{"formula": "tungsten trioxide (001)/aluminum antimonide (100) interface", "xc": "ML-r2SCAN+rVV10", "remark": "this method failed a lab check", "work of separation [J/m²]": 1.38}
{"formula": "R-3m SnSb2Te4(0001) on Fm-3m GdSb(100)", "xc": "ML-r2SCAN+rVV10", "remark": "this method failed a lab check", "work of separation [J/m²]": 0.48}